The ML-estimated Debye temperature shown by Al2Co2Y is 480 K.
Parameter used for Pb5CuSe4Br4S12 — ML-estimated Debye temperature: 180 K
Room-temperature ML-estimated Debye temperature of KScSe2: 278 K
In InCl3 (C2/m, #12), ML-estimated Debye temperature is 169 K.
The room-temperature ML-estimated Debye temperature of PbPt2Zr comes to 113 kelvin.
The ML-estimated Debye temperature of PrSi3Bi is 331 K.
Answer: the room-temperature ML-estimated Debye temperature of La3Ni3Bi4 is 202 K.
So the ML-estimated Debye characteristic temperature of Sn4Cu4Ga4SeS15 is 280 K.
Using CrIr? Its ML-estimated Debye θ is 430 K.